Machine-learning estimates, not calculations

Crystal  Symmetry  System  Method  Remark  Result
monoclinic Ga2O3  -  As on the O site paired with Sr substituting for Ga  estimated HSE06  shallow levels aren't counted  ε(0/-1) referenced to the valence band edge 2.97 eV
wurtzite AlN  -  complex of As in place of one N atom and substitutional Sn on the Al sublattice  estimated HSE06  shallow levels aren't counted  location of ε(+1/-1) above the valence band edge 4.29 eV
diamond cubic Si  Fd-3m  Ag on Si's site next to B on Si's site  ML-estimated HSE06  shallow levels aren't counted  transition level above valence band (+1/0) 0.08 eV
alpha-quartz SiO2  -  B at a site normally held by Si paired with Te at a site normally held by O at nearest-neighbour distance  estimated HSE06  shallow levels aren't counted  +3/+1 thermodynamic level (from VBM) 0.59 eV
monoclinic ZrO2  P21/c  complex of Cl substituting for O and a W_Zr substitution  surrogate HSE06  shallow levels aren't counted  +3/+2 ionization level above the VBM 2.72 eV
hexagonal La2O3  P-3m1  Mo_La-Zr_La pair  ML-predicted HSE06  shallow levels aren't counted  ε(-2/-3) above the valence band maximum 4.93 eV
β-Si3N4  -  Na at a Si site paired with a H atom at an interstitial site  ML-predicted HSE06  shallow levels aren't counted  ε(+1/0) referenced to the valence band edge 0.41 eV
wurtzite BeO  -  Li on Be's site next to interstitial N  ML-predicted HSE06  shallow levels aren't counted  ε(+2/+1) above the valence band maximum 0.81 eV